Properties predicted by machine learning for real and hypothetical materials (not first-principles results).

Na2RuO4 (P21/c), neutral O vacancy, O-rich / ML-r2SCAN / defect formation energy: 1.69 eV
Hf3Si2 on 6H-SiC(0001) / ML-r2SCAN / interface energy: 1.80 J/m²
melt-quenched amorphous 66.4B2O3-23TeO2-10.6Nb2O5 (mol%) / ML-r2SCAN+rVV10 (remark: a learned potential made the glass) / density: 2.98 g/cm³
monoclinic HfZrO4(102) [ferroelectric hafnia (210)] deposited on MgI2(0001) / ML-r2SCAN+rVV10 with HSE06 band edges / valence offset (film less substrate): -0.32 eV
UCs2O2F4 (C2/m, monoclinic) / ML-HSE06 / estimated band gap: 5.04 eV
R-3m Sb(0001) on C2/c SrSiO3(10-1) / ML-r2SCAN+rVV10 (remark: this method failed a lab check) / work of separation: 0.30 J/m²
Ga4HfO8 (C2/m), Si on Ga's site / ML-HSE06 (remark: further charges may be stable) / transition level above valence band (+1/0): 4.66 eV
PbSnO3/Ba0.5Sr0.5Ti0.25Ge0.75O3 interface, strained to SrTiO3 (001) / an ML model of a dielectric-dependent hybrid+SOC (remark: this method failed a lab check) / electron barrier from the first layer into the second: 0.07 eV
(211)-oriented CoGe53 surface (F-43m, cubic) / ML-r2SCAN / surface energy: 1.11 J/m²
1L-antimonene in contact with Ir(111) / ML-r2SCAN+rVV10 with HSE06 band edges (remark: this method failed a lab check) / electron barrier: 0.98 eV
1L-MoS2 in contact with VN(100) / ML-r2SCAN+rVV10 with HSE06 band edges (remark: this method failed a lab check) / electron barrier: 0.22 eV
(111)-oriented Ir2RhCo surface (P4mm, tetragonal) / ML-RPBE / adsorption energy of CO by RPBE: -1.76 eV